Estimated by a model fitted to DFT

HfO2 (P21/c), B migration by the interstitial mechanism, monoclinic, charge -1 | ML-estimated HSE | migration barrier 1.71 eV
CuAu-I ordered InGaAs2 (P-4m2), Al on Ga's site next to a vacancy of In, an ordered alloy | ML-estimated HSE | complex binding energy (positive = bound) for Al$_\text{Ga}^{×}$ + v$_\text{In}^{×}$ → (Al$_\text{Ga}$-v$_\text{In}$)$^{×}$ 0.14 eV
tetragonal ZrO$_{2}$, Si$_\text{i}$ diffusion, neutral | estimated r²SCAN | migration barrier 1.42 eV
diamond cubic Si (Fd-3m), interstitial Fe next to interstitial N | surrogate HSE | complex binding energy (positive = bound) for Fe$_\text{i}^{×}$ + N$_\text{i}^{×}$ → (Fe$_\text{i}$-N$_\text{i}$)$^{×}$ 1.46 eV